crystal & space group & system & functional & result \\
\hline
SrCd$_{2}$SnN & P4/mmm & - & ML-r²SCAN+rVV10 & resistivity × MFP, worst axis 35 ×10⁻¹⁶ Ω m² \\
HfCrInC & P$\bar{6}$m2 & - & ML-r2SCAN & incompressibility K 125 GPa \\
Na$_{3}$Ge$_{5}$SbO$_{14}$ & P321 & for T = 300 K & ML-r2SCAN & thermal-conductivity-weighted median phonon group velocity 2.2 km s⁻¹ \\
SrGa2O4 & P21 & - & ML-r2SCAN & C$_{44}$ 40 GPa \\